Na2Cd(SO4)2·4H2O (#14) by ML-DFT-r2SCAN => conduction-band effective mass 0.56 m₀
Ba3SrTa2O9 (P63/m) by ML-DFT-HSE06 => predicted energy band gap 5.76 eV
BP(110) contacted by Mg by ML-DFT-r2SCAN => specific interface energy γ_i 0.83 J m⁻²
amorphous Te0.73Y0.15Sr0.12O1.805 by ML-DFT-r2SCAN (remark: a learned potential made the glass) => DC dielectric constant 17.5